Estimated by a model fitted to DFT

We ran ML-predicted r2SCAN+rVV10 on Bi(0001) on a BeAl2O4(100) (olivine structure) substrate (remark: this method failed a lab check: a work of adhesion's change between two substrates) and found that its work of separation W_sep is 0.56 J m⁻².